Machine-learning estimates, not calculations

At the ML-predicted r2SCAN+rVV10 level, VB(010) on top of MnO2(110) (remark: this method failed a lab check: work of separation) shows a work of separation of 3.87 J/m².
According to ML-predicted r2SCAN+rVV10, Fm-3m HgPo(110) on Fd-3m ZrW2(110) has a work of separation of 3.12 J/m².
According to ML-predicted r2SCAN+rVV10, Nb3B2(100) on top of ZnCl2(010) (remark: this method failed a lab check: work of separation) has a work of separation of 1.93 J/m².
At the ML-predicted r2SCAN+rVV10 level, Ta2Ni(110) on top of Pr(0001) shows a work of separation of 3.32 J/m².
At the ML-predicted r2SCAN+rVV10 level, BaAg2(011) on top of RbDyO2(0001) (remark: this method failed a lab check: work of separation) shows a work of separation of 0.27 J/m².
According to ML-predicted r2SCAN+rVV10, TaC(100) on top of W2C(111) has a work of separation of 3.21 J/m².
At the ML-predicted r2SCAN+rVV10 level, Nb(110) on ZrSiO4(100) (zircon structure) (remark: this method failed a lab check: a work of adhesion's change between two substrates) shows a work of separation of 1.63 J/m².
According to ML-predicted r2SCAN+rVV10, ZrB12(110) on top of K(110) has a work of separation of 1.43 J/m².
According to ML-predicted r2SCAN+rVV10, HoHg(111) on top of WC(10-11) has a work of separation of 3.12 J/m².
At the ML-predicted r2SCAN+rVV10 level, Fm-3m Pd(110) on Pnma YScO3(001) (remark: this method failed a lab check: work of separation) shows a work of separation of 1.72 J/m².
At the ML-predicted r2SCAN+rVV10 level, Ir2Si(001) on top of Sb2S3(101) (remark: this method failed a lab check: work of separation) shows a work of separation of 2.04 J/m².
At the ML-predicted r2SCAN+rVV10 level, TbHg(110) on top of CaGe2O5(10-1) (remark: this method failed a lab check: work of separation) shows a work of separation of 2.62 J/m².
At the ML-predicted r2SCAN+rVV10 level, Cr(100) on top of ThN(100) shows a work of separation of 1.88 J/m².
At the ML-predicted r2SCAN+rVV10 level, Pm-3m YAg(100) on P63/mmc ScTe(10-11) shows a work of separation of 1.73 J/m².
At the ML-predicted r2SCAN+rVV10 level, Ag(100) on top of Sb2Te3(0001) (remark: this method failed a lab check: work of separation) shows a work of separation of 0.9 J/m².
At the ML-predicted r2SCAN+rVV10 level, Hf2Te(100) on top of Cs2PtC2(11-20) (remark: this method failed a lab check: work of separation) shows a work of separation of 1.38 J/m².